Estimated by a model fitted to DFT

At the ML-predicted r²SCAN+rVV10 level, cubic LiF(100) covered by tetragonal TiGa3(001) (remark: this method failed a lab check: work of separation) shows a work of separation of 0.44 J m⁻².
According to ML-predicted r²SCAN+rVV10, hexagonal TiB2(10-12) covered by hexagonal NdGa2(0001) has a work of separation of 3.26 J m⁻².
According to ML-predicted r²SCAN+rVV10, cubic Pt(111) covered by tetragonal Pt2Si(100) has a work of separation of 3.62 J m⁻².
According to ML-predicted r²SCAN+rVV10, Ce(111) on TiAl-ended Ti3AlN(001) (antiperovskite structure) (remark: this method has passed no lab check, and failed one on pairs that react) has a work of separation of 2.53 J m⁻².
According to ML-predicted r²SCAN+rVV10, trigonal ThCu2P2(10-11) covered by trigonal Ag2F(01-11) (remark: this method failed a lab check: work of separation) has a work of separation of 1.43 J m⁻².
According to ML-predicted r²SCAN+rVV10, trigonal BaMg2Bi2(0001) covered by hexagonal Ca5P3O12F(0001) has a work of separation of 0.91 J m⁻².
At the ML-predicted r²SCAN+rVV10 level, cubic K(111) covered by cubic LaCd(100) shows a work of separation of 0.72 J m⁻².
At the ML-predicted r²SCAN+rVV10 level, tetragonal PbTiO3(210) covered by SnSe(010) (Cmcm) shows a work of separation of 0.64 J m⁻².